Machine-learning estimates for known or invented materials

Calculations on orthorhombic CoYC2 [Amm2] with ML-DFT (r2SCAN) yield a bulk resistivity at room temperature of 57 μΩ·cm.

Calculations on cubic AlLu [Pm-3m] with ML-DFT (r2SCAN) yield a bulk resistivity at room temperature of 16 μΩ·cm.

With ML-DFT (r2SCAN), we obtain for Sc2AgSe [Cmcm] a bulk resistivity at room temperature of 51 μΩ·cm.

Calculations on YMg5Ir2 [Immm] with ML-DFT-PBEsol yield a bulk resistivity at room temperature of 18 μΩ·cm.

With ML-DFT (r2SCAN), we obtain for orthorhombic La6N5 [Imma] a bulk resistivity at room temperature of 73 μΩ·cm.

Calculations on trigonal Ru4Ni8Ga3Zr9 [P3m1] with ML-DFT (r2SCAN) yield a bulk resistivity at room temperature of 140 μΩ·cm.

With ML-DFT (r2SCAN), we obtain for monoclinic Sn10Ni3Ga2La25 [C2] a bulk resistivity at room temperature of 327 μΩ·cm.

Calculations on monoclinic Ga2IrCa2 [C2/m] with ML-DFT (r2SCAN) yield a bulk resistivity at room temperature of 48 μΩ·cm.

With ML-DFT (r2SCAN), we obtain for monoclinic Sn2GaCa2 [C2/m] a bulk resistivity at room temperature of 77 μΩ·cm.

With ML-DFT (r2SCAN), we obtain for cubic AuSbS [P2_13] a bulk resistivity at room temperature of 65 μΩ·cm.

With ML-DFT (r2SCAN), we obtain for orthorhombic Tc3Mo2Nb3 [Pmmm] a bulk resistivity at room temperature of 6 μΩ·cm.

With ML-DFT (r2SCAN), we obtain for Sc2YO3 [P-3m1] a bulk resistivity at room temperature of 54 μΩ·cm.

With ML-DFT-PBEsol, we obtain for tetragonal TiHfS [P4/nmm] a bulk resistivity at room temperature of 28 μΩ·cm.

With ML-DFT-PBEsol, we obtain for monoclinic RuNi [P2/m] a bulk resistivity at room temperature of 12 μΩ·cm.

With ML-DFT (r2SCAN), we obtain for orthorhombic Si3GeRh3Au2 [Cmcm] a bulk resistivity at room temperature of 29 μΩ·cm.

Calculations on TaTiN [Cmmm] with ML-DFT (r2SCAN) yield a bulk resistivity at room temperature of 20 μΩ·cm.

Calculations on orthorhombic Zn2AuLa [Cmcm] with ML-DFT (r2SCAN) yield a bulk resistivity at room temperature of 51 μΩ·cm.

Calculations on Sc8P5 [P-4m2] with ML-DFT (r2SCAN) yield a bulk resistivity at room temperature of 71 μΩ·cm.

With ML-DFT (r2SCAN), we obtain for Nb3GeC2 [P63/mmc] a bulk resistivity at room temperature of 39 μΩ·cm.

With ML-DFT-PBEsol, we obtain for rhombohedral Mg22Y6Li [R3m] a bulk resistivity at room temperature of 48 μΩ·cm.

With ML-DFT (r2SCAN), we obtain for tetragonal Rh5NbMg4 [P4/m] a bulk resistivity at room temperature of 10 μΩ·cm.

Calculations on trigonal AgV2 [P-31m] with ML-DFT-PBEsol yield a bulk resistivity at room temperature of 59 μΩ·cm.

Calculations on monoclinic RuCoFe [C2/m] with ML-DFT (r2SCAN) yield a bulk resistivity at room temperature of 22 μΩ·cm.

With ML-DFT-PBEsol, we obtain for tetragonal Zr4ScS5 [I4/m] a bulk resistivity at room temperature of 42 μΩ·cm.

Calculations on rhombohedral Zr3In4N7 [R3] with ML-DFT (r2SCAN) yield a bulk resistivity at room temperature of 59 μΩ·cm.

Calculations on cubic Sn2Y [Fd-3m] with ML-DFT-PBEsol yield a bulk resistivity at room temperature of 32 μΩ·cm.

With ML-DFT (r2SCAN), we obtain for tetragonal ThYN2 [P4/mmm] a bulk resistivity at room temperature of 14 μΩ·cm.

With ML-PBEsol + SOC, we obtain for cubic Ce3Te4 [I-43d] a bulk resistivity at room temperature of 192 μΩ·cm.

With ML-PBEsol + SOC, we obtain for trigonal Ga2ScSi2 [P-3m1] a bulk resistivity at room temperature of 18 μΩ·cm.

Calculations on tetragonal ThP4 [P4/mbm] with ML-DFT-PBEsol yield a bulk resistivity at room temperature of 43 μΩ·cm.

Calculations on trigonal Zn2Ca5Sb8 [P-3m1] with ML-PBEsol + SOC yield a bulk resistivity at room temperature of 56 μΩ·cm.

With ML-DFT (r2SCAN), we obtain for rhombohedral Ir3Sn2Cu4Zn3Mn6 [R3m] a bulk resistivity at room temperature of 53 μΩ·cm.